Estimated by a model fitted to DFT

ML-estimated HSE06 gives a nearest-neighbor Na_Hf–O_i pair in o-HfO2 (Pca21) a pair binding energy (Fermi level at the conduction band minimum, positive if bound) of -0.21 eV.
surrogate HSE06 predicts that Al on Ga's site next to Ti on Ga's site in InGaZnO4 (P2/m) (an ordered alloy) has a pair binding energy (neutral pair from neutral constituents, positive if bound) of 0.04 eV.
ML-predicted HSE06 gives Au on C's site next to interstitial C in 4H-SiC (P63mc) a pair binding energy (neutral pair from neutral constituents, positive if bound) of 2.78 eV.
ML-HSE06 predicts that a nearest-neighbor Al_Zr–V_Hf pair in ordered Hf0.5Zr0.5O2 (Pc) (modeled as an ordered alloy) has a pair binding energy ((Al_Zr-V_Hf) (q = 0) formed from Al_Zr (q = 0) + V_Hf (q = 0), positive if bound) of 1.02 eV.
ML-predicted HSE06 predicts that interstitial Ni next to interstitial vanadium (V, which isn't a vacancy) in diamond cubic Si (Fd-3m) has a pair binding energy ((Ni_i-vanadium_i) (q = +2) formed from Ni_i (q = 0) + vanadium_i (q = +2), positive if bound) of 0.19 eV.
ML-predicted HSE06 gives P on O's site next to Si on Sn's site in alpha-SnO (P4/nmm) a pair binding energy (neutral pair from neutral constituents, positive if bound) of 0.6 eV.
ML-estimated HSE06 gives a nearest-neighbor La_Zr–Fe_i pair in monoclinic ZrO2 a pair binding energy (neutral pair from neutral constituents, positive if bound) of 3.46 eV.
estimated HSE06 predicts that Si on Zn's site next to interstitial N in wurtzite ZnO (P63mc) has a pair binding energy (neutral pair from neutral constituents, positive if bound) of 2.5 eV.
surrogate HSE06 gives a nearest-neighbor Li_Be–Si_O pair in wurtzite BeO (P63mc) a pair binding energy ((Li_Be-Si_O) (q = -3) formed from Li_Be (q = -1) + Si_O (q = -2), positive if bound) of -0.95 eV.
estimated HSE06 predicts that a nearest-neighbor Hf_Mg–Zr_Mg pair in rock-salt MgO has a pair binding energy ((Hf_Mg-Zr_Mg) (q = +3) formed from Hf_Mg (q = +2) + Zr_Mg (q = +1), positive if bound) of -0.77 eV.
ML-estimated HSE06 gives a nearest-neighbor Cu_i–N_i pair in low quartz (SiO2) a pair binding energy ((Cu_i-N_i) (q = +1) formed from Cu_i (q = +1) + N_i (q = 0), positive if bound) of 1.2 eV.
ML-predicted HSE06 gives Be on Si's site next to a vacancy of Hf in HfSiO4 (I41/amd) a pair binding energy ((Be_Si-V_Hf) (q = +1) formed from Be_Si (q = 0) + V_Hf (q = +1), positive if bound) of 1.66 eV.